| formula | symmetry | system | method | remark | result |
|---|---|---|---|---|---|
| LiAgF2 | P3m1 | (11-20) surface | ML-r2SCAN meta-GGA | - | ionization energy 6.3 eV |
| CdIn2SiP4 | I-42m | (101) surface, from the bulk band edges | ML-HSE06 hybrid DFT | - | ionization energy 5.4 eV |
| Dy(0001) [P63/mmc] grown on Mg2Sn(110) [Fm-3m], coincidence cell 2 | - | - | ML-r²SCAN+rVV10 | this method failed a lab check | work of separation 1.9 J/m² |
| a-Al2O3 covered by Cr3Ta | - | - | ML-r2SCAN meta-GGA | a learned potential made the glass; this method failed a lab check | effective work function 4.0 eV |
| CaCuO10Se4 | P-1, no. 2 | - | ML-PBEsol+U | without LO-TO splitting | highest zone-center phonon 889 cm⁻¹ |
| La6O12U | R-3, no. 148 | - | ML-r2SCAN meta-GGA | - | static dielectric constant 18 |
| melt-quenched amorphous Hf0.43Zr0.38Al0.19O1.905 | - | - | ML-r²SCAN+rVV10 | a learned potential made the glass | density 7.0 g/cm³ |
| melt-quenched amorphous Al0.48Mg0.42Si0.1O1.34 | - | - | an ML model of a learned potential | - | density 2.8 g/cm³ |
| Ga3O9ScY2 | R3m, no. 160 | Sc self-interstitial (Sc_i) | an ML model of the study of a defect (r²SCAN, against HSE06's band edges) | further charges may be stable | defect's formation energy in mid-gap, under the growth that favours it 1.7 eV |
| Br5HfRb2 | I4mm, no. 107 | - | ML-r²SCAN+U+rVV10 | - | hole mass 3.0 m_e |
| CTe5Ti4 | C2/m, no. 12 | - | ML-r2SCAN meta-GGA | - | mean linear thermal expansion at 300 K 15 ppm/K |
| H7IrK2 | C2/c, no. 15 | - | ML-r2SCAN meta-GGA | - | predicted band gap 4.4 eV |
| AuRh3Ge2 | Imma | - | ML-r2SCAN meta-GGA | - | plasma frequency 3.8 eV |
| Mg2S8Ti3Y | R-3m, no. 166 | - | ML-HSE06 hybrid DFT | - | predicted band gap 1.6 eV |
| melt-quenched amorphous B0.69Mg0.31O1.345 | - | - | ML-r²SCAN with HSE06's shift | a learned potential made the glass; this method failed a lab check | predicted Tauc gap 7.0 eV |
| largely disordered AlCa on amorphous HfO2 | - | - | ML-r2SCAN meta-GGA | a learned potential made the glass; this method failed a lab check | effective work function 3.3 eV |
| Bi3CuSc2 | P-4m2, no. 115 | - | ML-r2SCAN meta-GGA | - | shear modulus 29 GPa |
| Ge/GaAs0.4375Sb0.5625 on GaAs(110) | - | - | ML-HSE06+SOC | this method failed a lab check | electron barrier from the first layer into the second 0.0 eV |
| W(100)/ML WSe2 contact | - | - | ML-r²SCAN+rVV10 | - | unrelaxed work of separation 1.6 J/m² |
| SrTa2O6(100) [Pnma]/CsICl2(11-20) [R-3m] interface | - | - | ML-r²SCAN+rVV10 with HSE06 band edges | - | valence offset (film less substrate) -1.1 eV |
| GaMoO4 | P2/c, no. 13 | Mo antisite on the Ga site (MoGa) | ML-r²SCAN with HSE06 band edges | further charges may be stable | transition level above valence band (+1/0) 1.6 eV |
| Al5Ge5O20RbTl4 | P-4, no. 81 | - | ML-HSE06 hybrid DFT | - | electronic permittivity 2.8 |
| a-HfO2 covered by Au3Zn | - | - | ML-r2SCAN meta-GGA | a learned potential made the glass; this method failed a lab check | effective work function 4.3 eV |
| BiPSb2Sc5 | Fmmm, no. 69 | - | ML-r2SCAN meta-GGA | - | bulk modulus 75 GPa |